Surrogate-model predictions

compound & space group & case & theory & migration barrier [eV] \\
\hline
ZrO$_2$ & P4$_2$/nmc, #137 & migration of the Ti interstitial, tetragonal, 2+ charge state & surrogate DFT-r2SCAN & 1.91 \\
SiC & P6$_3$mc, #186 & Cl–vacancy pair moving on the Si sublattice, 4H, 1+ charge state & estimated DFT-r2SCAN & 6.09 \\
GaP & F$\bar{4}$3m, #216 & migration of the Hf interstitial, zinc-blende, neutral charge state & surrogate DFT-HSE06 & 1.61 \\
ZnS & F$\bar{4}$3m, #216 & migration of the F interstitial, zinc-blende, 1+ charge state & ML-DFT-r2SCAN & 1.34 \\
HfO$_2$ & P2$_1$/c, #14 & migration of the W interstitial, monoclinic, 3+ charge state & surrogate DFT-r2SCAN & 2.85 \\